Approximate values from a learned model for materials that may not exist:

| crystal | space group | system | functional | remark | result |
|---|---|---|---|---|---|
| Zn3BeSe4 | I-42m | substitutional aluminum on the zinc site (Al_{Zn}), growth conditions most conducive to defect formation | ML-r2SCAN with HSE06 band edges | further charges may be stable | formation energy with Fermi level in mid gap -0.02 eV |
| Pb2(SO4)F2 | C2/c | substitutional bismuth on the lead site (Bi_{Pb}), growth conditions most conducive to defect formation | ML-r2SCAN with HSE06 band edges | further charges may be stable | formation energy with Fermi level in mid gap 0.22 eV |
| V2O3(SeO3)2 | P21/c | interstitial boron (B_{i}), growth conditions most conducive to defect formation | ML-r2SCAN+rVV10 with HSE06 band edges | further charges may be stable | formation energy with Fermi level in mid gap 0.67 eV |
| In2SbP | P-4m2 | substitutional germanium on the antimony site (Ge_{Sb}), growth conditions most conducive to defect formation | ML-r2SCAN+rVV10 with HSE06 band edges | further charges may be stable | formation energy with Fermi level in mid gap 0.37 eV |
| Sb3PS6 | Pmc21 | Se on P's site | an ML model of the study of a defect (r2SCAN+rVV10, against HSE06's band edges) | further charges may be stable | defect's formation energy in mid-gap, under the growth that favours it 0.82 eV |
| Mn2ZnGeS4 | Pmn21 | substitutional tellurium on the zinc site (Te_{Zn}), growth conditions most conducive to defect formation | ML-r2SCAN with HSE06 band edges | further charges may be stable | formation energy with Fermi level in mid gap 1.87 eV |
| Mg2Ti3O8 | P63mc | interstitial bismuth (Bi_{i}) | an ML model of the study of a defect (r2SCAN, against HSE06's band edges) | further charges may be stable | defect's formation energy in mid-gap, under the growth that favours it -0.04 eV |
| tetragonal Ba₂InO₃F | P4/nmm, No. 129 | substitutional praseodymium impurity at the indium site, Δμ at the growth limit of lowest defect ΔHf | ML-r2SCAN with HSE06 band edges | further charges may be stable | formation energy with Fermi level in mid gap 0.56 eV |
| SiSe2 | P21/c | substitutional phosphorus on the silicon site (P_{Si}), growth conditions most conducive to defect formation | ML-r2SCAN+rVV10 with HSE06 band edges | further charges may be stable | formation energy with Fermi level in mid gap 0.82 eV |
| Li3P7 | P212121 | S on P's site, in the growth that favours it most | ML-r2SCAN with HSE06 band edges | further charges may be stable | formation energy with Fermi level in mid gap 2.06 eV |
| Ba3Fe2MoO9 | P-3m1 | iron-on-barium antisite (Fe_{Ba}), growth conditions most conducive to defect formation | ML-r2SCAN with HSE06 band edges | further charges may be stable | formation energy with Fermi level in mid gap 1.96 eV |
| Zn2Ge2AsP3 | C2 | Ge vacancy, in the growth that favours it most | ML-r2SCAN with HSE06 band edges | further charges may be stable | formation energy with Fermi level in mid gap 1.70 eV |
| Ba2GaAl3S8 | Pm | Ga on Ba's site, in the growth that favours it most | ML-r2SCAN+rVV10 with HSE06 band edges | further charges may be stable | formation energy with Fermi level in mid gap 1.40 eV |
| La6TeO12 | R-3 | native tellurium interstitial (Te_{i}), growth conditions most conducive to defect formation | ML-r2SCAN with HSE06 band edges | further charges may be stable | formation energy with Fermi level in mid gap 4.73 eV |
| AlGe2As | I-42d | Ge on Al's site, in the growth that favours it most | ML-r2SCAN+rVV10 with HSE06 band edges | further charges may be stable | formation energy with Fermi level in mid gap 0.58 eV |
| AgCuHgGeTe4 | I-4 | interstitial hydrogen (H_{i}) | an ML model of the study of a defect (r2SCAN, against HSE06's band edges) | further charges may be stable | defect's formation energy in mid-gap, under the growth that favours it 1.46 eV |
| SrCaSi | Pnma | substitutional manganese on the silicon site (Mn_{Si}), growth conditions most conducive to defect formation | ML-r2SCAN with HSE06 band edges | further charges may be stable | formation energy with Fermi level in mid gap 0.81 eV |
| Ba3SrZn2W2O12 | R3m | substitutional zirconium on the barium site (Zr_{Ba}), growth conditions most conducive to defect formation | ML-r2SCAN with HSE06 band edges | further charges may be stable | formation energy with Fermi level in mid gap 0.40 eV |
| LaY2GaO6 | Cmc21 | lanthanum-on-yttrium antisite (La_{Y}), growth conditions most conducive to defect formation | ML-r2SCAN with HSE06 band edges | further charges may be stable | formation energy with Fermi level in mid gap 0.26 eV |
| SrCaP2 | P-62m | substitutional silicon on the phosphorus site (Si_{P}), growth conditions most conducive to defect formation | ML-r2SCAN+rVV10 with HSE06 band edges | further charges may be stable | formation energy with Fermi level in mid gap 2.32 eV |
| MgGeAu2S2O2 | C2 | Au on Ge's site, in the growth that favours it most | ML-r2SCAN with HSE06 band edges | further charges may be stable | formation energy with Fermi level in mid gap 2.97 eV |
| Na2BiSbSe4 | Cm | selenium-on-antimony antisite (Se_{Sb}), growth conditions most conducive to defect formation | ML-r2SCAN with HSE06 band edges | further charges may be stable | formation energy with Fermi level in mid gap 0.95 eV |
| Mg2SnSe4 | Cmmm | substitutional lithium on the tin site (Li_{Sn}), growth conditions most conducive to defect formation | ML-r2SCAN with HSE06 band edges | further charges may be stable | formation energy with Fermi level in mid gap 1.44 eV |
| CaVBi7O14 | P212121 | substitutional lead on the bismuth site (Pb_{Bi}), growth conditions most conducive to defect formation | ML-r2SCAN with HSE06 band edges | further charges may be stable | formation energy with Fermi level in mid gap 0.20 eV |